Surrogate-model predictions

formula  functional  remark  work of separation [J/m²]
monoclinic TaAs₂(201̄) on a rhombohedral NaInSe₂(112̄0) substrate  ML-r²SCAN+rVV10  this method failed a lab check: work of separation  0.8
P63/m Nb3Te4(10-10) on P6/mmm LaGa2(0001)  ML-r²SCAN+rVV10  -  1.7
tetragonal Hf₅Te₄(110) on a tetragonal Mo₂B(101) substrate  ML-r²SCAN+rVV10  -  2.7
cubic CoAl₂O₄(100) on a rhombohedral CuInO₂(112̄0) substrate  ML-r²SCAN+rVV10  -  1.7
tetragonal Mo₅Si₃(100) on an ε-Cu₁₅Si₄(100) substrate  ML-r²SCAN+rVV10  -  4.1
zinc-blende BN(111)B on a rhombohedral B₆P(011̄2) substrate  ML-r²SCAN+rVV10  -  2.4
tetragonal BaHfN₂(001) on a cubic C(110) substrate  ML-r²SCAN+rVV10  -  1.1
TiAl3-type NbGa₃(112) on a cubic Rb₂Te(111) substrate  ML-r²SCAN+rVV10  this method failed a lab check: work of separation  0.4